Machine-learning estimates, not calculations

compound & space group & system & functional & result \\
\hline
wurtzite GaN & P63mc & Na_i interstitial beside interstitial Be & surrogate HSE06 & binding energy in the neutral charge state -0.13 eV \\
4H-SiC & - & one S atom in place of a host C atom directly beside one Cl atom in an interstitial position & ML-estimated HSE06 & E_B (neutral) 2 eV \\
monoclinic HfO2 & - & nearest-neighbour pair of the La_Hf substitutional defect and the O_i defect & surrogate HSE06 & complex binding energy for total charge +1 1.25 eV \\
silicon & - & interstitial Cr next to interstitial K & ML-estimated HSE06 & neutral complex dissociation energy 0.31 eV \\